Q: What does ML-r2SCAN+rVV10 give for ScI3 (Cmcm)?
A: The zero-point energy is 20 meV atom⁻¹.